Machine-learning estimates, not calculations

formula, functional, remark, work of separation W_sep [J/m^2]
cubic LaPb3(111) deposited on orthorhombic Sr2PdO3(001), ML-predicted r2SCAN+rVV10, this method failed a lab check: work of separation, 0.81
cubic KI(100) deposited on trigonal GaAsO4(01-12), ML-predicted r2SCAN+rVV10, -, 0.35
Pt(001) on MoB2(10−14) (rhombohedral MoB2 structure), ML-predicted r2SCAN+rVV10, "this method has passed no lab check, and failed one on pairs that react", 4.39
hexagonal Ta2AlC(0001) deposited on hexagonal GaN(0001)A, ML-predicted r2SCAN+rVV10, this method failed a lab check: work of separation, 4.81
P4/nmm CuMnAs(001) on I4mm Pb2ZrTiO6(110) [perovskite (100)], ML-predicted r2SCAN+rVV10, this method failed a lab check: work of separation, 1.46
orthorhombic CrB4(001) deposited on orthorhombic Te2SO7(110), ML-predicted r2SCAN+rVV10, this method failed a lab check: work of separation, 1.8
monoclinic NbAs2(001) deposited on tetragonal In(101), ML-predicted r2SCAN+rVV10, -, 2
cubic ThGe(100) deposited on orthorhombic CaAg(111), ML-predicted r2SCAN+rVV10, -, 1.42
orthorhombic WTe2(001) deposited on hexagonal Ti2InN(10-10), ML-predicted r2SCAN+rVV10, -, 0.7
hexagonal Nd(0001) deposited on cubic TbMg(111), ML-predicted r2SCAN+rVV10, -, 1.53
Rh(001) on a TiSi-ended Mn5Si3-structured Ti5Si3(10−11) substrate, ML-predicted r2SCAN+rVV10, "this method has passed no lab check, and failed one on pairs that react", 5.57
Pm-3m NbO(100) on P6/mmm AlB2(10-11), ML-predicted r2SCAN+rVV10, -, 3.47